README: all listed values are machine-learned estimates of what the stated method would give and should not be cited as calculations or measurements. Some random noise has been added.

With ML-r2SCAN, the relaxed work of separation (impurity left on the energetically preferred surface) for the Sn(100)/rock salt-type ZrN(110) interface with 1.20 ML of O (remark: not checked against measurements) is 0.83 J/m².
The interfacial work of separation for Be(0001) on B-ended NbB2(0001) (aluminium diboride structure) with a sheet density of 5.2e14 S atoms per cm² where the two meet (remark: not checked against measurements), according to ML-r2SCAN, is 0.1 J/m2.
The ML-r2SCAN number for the relaxed separation energy per unit area of a film of La(111) on VB(101) (CrB structure) with 3.9 Cl atoms per square nanometre at the interface (remark: not checked against measurements) is about 1.98 J/m².
For the interfacial work of separation (both surfaces relaxed, impurity retained by the one that binds it more strongly) of Cu(111) deposited over 6.3 atoms/nm² of N on rock salt-type LiF(110) (remark: not checked against measurements), ML-r2SCAN yields 0.08 J/m2.
For B-ended aluminium diboride-type TiB2(0001) coated with Au(111), with a sheet density of 9.0e14 H atoms per cm² at the boundary (remark: this method has passed no lab check, and failed one on pairs that react), the impurity-modified work of separation expected from ML-r2SCAN+rVV10 is about 1.15 J/m².
ML-r2SCAN predicts the relaxed work of adhesion for the V(110)/rutile-type TiO2(100) interface after the addition of 8.6 atoms of Al per square nanometre (remark: not checked against measurements) to be about 1.6 J/m2.
Estimated work of separation (relaxed separated slabs minus the joined interface, per unit area, with the impurity on its preferred side) for the Co(0001)/corundum-type In2O3(11-20) boundary decorated with C impurities at 9.4e14 cm⁻² (remark: this method failed a lab check: a work of adhesion's change between two substrates) (ML-r2SCAN+rVV10): 1.8 J/m².
The ML-r2SCAN number for the impurity-modified work of separation of ScB2(10-11) (aluminium diboride structure) covered first with 11.9 atoms of C per square nanometre and then with W(110) (remark: not checked against measurements) is 4.11 J/m2.
For the film-substrate work of separation (including relaxation, with the impurity remaining on the surface where it is more stable) of the W(110)-on-ZrO2(101) (tetragonal zirconia structure) interface carrying 5.9 Cl atoms per square nanometre (remark: this method failed a lab check: a work of adhesion's change between two substrates), ML-r2SCAN+rVV10 yields 0.5 J/m².
For Al-ended 211 MAX-type V2AlC(0001) covered first with 12.2 atoms of Cl per square nanometre and then with Sn(100) (remark: this method has passed no lab check, and failed one on pairs that react), the relaxed work of separation (cost per unit area of detaching the film, with the impurity on the more favourable face) at the ML-r2SCAN+rVV10 level of theory is about 1.1 J/m2.
Checked the ML-r2SCAN work of separation after relaxation for an overlayer of Sn(100) on β-gallia-type Al2O3(100) with an amount of F equivalent to 0.90 ML at the buried interface (remark: not checked against measurements) and got about 0.5 J/m².
For Pd(111) on Zr-ended aluminium diboride-type ZrB2(0001) with 9.9 atoms of B per square nanometre where the two meet (remark: not checked against measurements), the ML-r2SCAN relaxed separation work (lower of the values for leaving the impurity on the film or on the substrate) is about 4.4 J/m2.
According to ML-r2SCAN, the relaxed interfacial work of separation for Os(0001) on ε-TaN-type TaN(10-11) with 9.9 atoms/nm² of N trapped beneath the film (remark: not checked against measurements) equals 1.3 J/m2.
Q: What is the ML-r2SCAN relaxed work of separation (cost per unit area of detaching the film, with the impurity on the more favourable face) for the interface between Sb(0001) and TaN-ended TaN(11-21) (ε-TaN structure) containing 0.67 ML of Cl (remark: not checked against measurements)? A: 0.11 J/m².
